Machine-learning estimates, not calculations

A complex of Zr replacing a Ga atom and a vacancy on the Ga site in zinc-blende GaAs was studied in estimated HSE06, where its stabilization energy of the pair in Zr_Ga(+1) + v_Ga(-2) → Zr_Ga–v_Ga(-1) equals 0.8 eV.

Within surrogate HSE06, the Mo_Hf-H_i complex in polar orthorhombic HfO2 is found to have a binding energy (Fermi level at mid-gap) of -0.04 eV.